ML estimates for real and hypothetical materials (not first-principles results).

We ran ML-r2SCAN+rVV10 with HSE06 band edges on a film of Cd2GeAs4 (100) on CdTe (110) and found that its valence offset (film less substrate) is 0.53 eV.